Estimated by a model fitted to DFT

We ran ML-predicted HSE06 on the Ta_C-V_C pair with charge +1 in SiC (P63mc) (4H) and found that its migration energy is 5.65 eV.
When interstitial vanadium neighboring interstitial Be in elemental silicon is calculated with estimated hybrid DFT (HSE06) (remark: shallow levels aren't counted), the transition level below conduction band (+2/+1) is 1.05 eV.
We ran ML-estimated HSE06 on Re on Ga's site next to interstitial C in wurtzite GaN (P63mc) (remark: shallow levels aren't counted) and found that its +3/+2 ionization level above the VBM is 0.41 eV.
When Bi on Ge's site next to F on Ge's site in diamond-cubic Ge (Fd-3m) is calculated with ML-predicted HSE06, the stabilization energy of the pair in Bi_Ge(+1) + F_Ge(0) → Bi_Ge–F_Ge(+1) is 1.2 eV.
When the Ga_Zn-Mg_Zn pair in wurtzite ZnO (P63mc) is calculated with surrogate HSE06, the binding energy with the Fermi level at the valence band's top is -0.02 eV.
When a complex of As on the Si site and substitutional I on the O sublattice in alpha-quartz SiO2 (P3221) is calculated with ML-HSE06 (remark: shallow levels aren't counted), the transition level above valence band (0/-1) is 7.17 eV.
When the nearest-neighbour configuration of the K_Ga substitutional defect and one Y atom in place of a host In atom in InGaZnO4 (P2/m) (an ordered alloy) is calculated with ML-estimated HSE06 (remark: shallow levels aren't counted), the location of ε(+1/0) above the valence band edge is 0.37 eV.
When C on Mo's site next to Nb on Mo's site in 2H-MoS2 is calculated with ML-predicted HSE06 (remark: shallow levels aren't counted), the -2/-3 level, VBM-referenced is 1.42 eV.
We ran ML-estimated HSE06 on a complex of one B atom in place of a host Cd atom and an extra H atom between lattice sites at nearest-neighbour separation in zinc-blende CdTe (remark: shallow levels aren't counted) and found that its position of the +2/0 level above the VBM is 0.79 eV.
When the Cu_i-F_i complex in HfO2 (Pca21) is calculated with surrogate HSE06, the fixed-charge binding energy (q = +1) is 0.66 eV.
We ran estimated HSE06 on a germanium atom occupying a boron site paired with interstitial lithium in cubic BAs (F-43m) and found that its binding energy for E_F pinned at the conduction band's bottom is 0.09 eV.
When substitutional molybdenum on the gallium sublattice next to a titanium atom occupying a gallium site in beta-Ga2O3 (C2/m) is calculated with ML-predicted HSE06, the pair binding energy for a Fermi level at the host's own trapped hole's level is -1 eV.